Estimates, from a fitted model

InCrS3, ML-estimated bulk modulus B: 110 GPa (RT)